# Predictions of a model fitted to DFT (not calculations)

With ML-r²SCAN+rVV10 with HSE06 band edges, we obtain for Rh(001) on Li2O(110) (antifluorite structure) an n-SBH of 3.74 eV.
With ML-r²SCAN+rVV10 with HSE06 band edges, we obtain for sodium(110) on tantalum(V) nitride (110) (pseudobrookite structure) an n-SBH of 0.02 eV.
With ML-r²SCAN+rVV10 with HSE06 band edges, we obtain for Ni(001) on CaF2(110) (fluorite structure) an n-SBH of 4.11 eV.
Calculations on rhenium(0001) on tantalum pentoxide (111) (B-type pentoxide structure) with ML-r²SCAN+rVV10 with HSE06 band edges yield an n-SBH of 1.10 eV.
Calculations on silver(111) on lead tungstate (001) (scheelite structure) with ML-r²SCAN+rVV10 with HSE06 band edges yield an n-SBH of 1.20 eV.
Calculations on indium(101) on magnesium gallate (001) (spinel structure) with ML-r²SCAN+rVV10 with HSE06 band edges yield an n-SBH of 1.15 eV.
Calculations on V(110) on SnO2(110) (rutile structure) with ML-r²SCAN+rVV10 with HSE06 band edges yield an n-SBH of -0.49 eV.
Calculations on molybdenum(110) on magnesium titanate (10$\bar{1}$4) (ilmenite structure) with ML-r²SCAN+rVV10 with HSE06 band edges yield an n-SBH of 0.91 eV.
Calculations on rhenium(0001) on thorium dioxide (111) (fluorite structure) with ML-r²SCAN+rVV10 with HSE06 band edges yield an n-SBH of 2.26 eV.
With ML-r²SCAN+rVV10 with HSE06 band edges, we obtain for tin(100) on lithium tantalate (11$\bar{2}$0) (lithium niobate structure) an n-SBH of 0.99 eV.
Calculations on Tl(0001) on WO3(−101) (monoclinic tungsten trioxide structure) with ML-r²SCAN+rVV10 with HSE06 band edges yield an n-SBH of 0.07 eV.
Calculations on cadmium(0001) on yttrium orthovanadate (100) (zircon structure) with ML-r²SCAN+rVV10 with HSE06 band edges yield an n-SBH of 0.25 eV.
Calculations on Pb(001) on NaCl(110) (rock salt structure) with ML-r²SCAN+rVV10 with HSE06 band edges yield an n-SBH of 2.81 eV.
Calculations on Sn(100) on LiGaO2(100) (β-NaFeO2 structure) with ML-r²SCAN+rVV10 with HSE06 band edges yield an n-SBH of 1.62 eV.
With ML-r²SCAN+rVV10 with HSE06 band edges, we obtain for CuZn(110) on tin monoxide (001) (litharge structure) an n-SBH of -0.26 eV.
With ML-r²SCAN+rVV10 with HSE06 band edges, we obtain for scandium trialuminide (111) on silicon nitride (10$\bar{1}$0) (α-silicon nitride structure) an n-SBH of 3.52 eV.
With ML-r²SCAN+rVV10 with HSE06 band edges, we obtain for palladium(001) on tellurium dioxide (100) (paratellurite structure) an n-SBH of 2.12 eV.
Calculations on lead(001) on yttrium fluoride (010) (β-YF3 structure) with ML-r²SCAN+rVV10 with HSE06 band edges yield an n-SBH of 3.46 eV.
Calculations on cobalt aluminide (110) on magnesium fluoride (110) (rutile structure) with ML-r²SCAN+rVV10 with HSE06 band edges yield an n-SBH of 2.85 eV.
With ML-r²SCAN+rVV10 with HSE06 band edges, we obtain for tantalum(110) on gallium nitride (11$\bar{2}$0) (wurtzite structure) an n-SBH of 0.89 eV.
With ML-r²SCAN+rVV10 with HSE06 band edges, we obtain for antimony(0001) on Zr-terminated calcium zirconate (010) (orthorhombic perovskite structure) an n-SBH of 3.02 eV.
With ML-r²SCAN+rVV10 with HSE06 band edges, we obtain for niobium(110) on scandium disilicate (111) (thortveitite structure) an n-SBH of 1.79 eV.
Calculations on Pd(111) on NaTaO3(120) (orthorhombic perovskite structure) with ML-r²SCAN+rVV10 with HSE06 band edges yield an n-SBH of 0.85 eV.
With ML-r²SCAN+rVV10 with HSE06 band edges, we obtain for Fe(110) on Zr-ended SrZrO3(101) (orthorhombic perovskite structure) an n-SBH of 1.85 eV.
Calculations on palladium(001) on niobium pentoxide (111) (B-type pentoxide structure) with ML-r²SCAN+rVV10 with HSE06 band edges yield an n-SBH of 0.92 eV.
Calculations on iron(110) on boron nitride (0001) (layered boron nitride structure) with ML-r²SCAN+rVV10 with HSE06 band edges yield an n-SBH of 2.75 eV.
Calculations on titanium aluminide (101) on scandium nitride (001) (rock salt structure) with ML-r²SCAN+rVV10 with HSE06 band edges yield an n-SBH of -0.49 eV.
With ML-r²SCAN+rVV10 with HSE06 band edges, we obtain for platinum(001) on strontium molybdate (001) (scheelite structure) an n-SBH of 1.60 eV.
With ML-r²SCAN+rVV10 with HSE06 band edges, we obtain for lanthanum(111) on zirconia(110) (polar orthorhombic hafnia structure) an n-SBH of 1.06 eV.
With ML-r²SCAN+rVV10 with HSE06 band edges, we obtain for tin(100) on carbon(001) (diamond structure) an n-SBH of 4.43 eV.
With ML-r²SCAN+rVV10 with HSE06 band edges, we obtain for Pt(111) on Ta3N5(011) (pseudobrookite structure) an n-SBH of 0.57 eV.
With ML-r²SCAN+rVV10 with HSE06 band edges, we obtain for osmium(0001) on tellurium dioxide (101) (paratellurite structure) an n-SBH of 1.97 eV.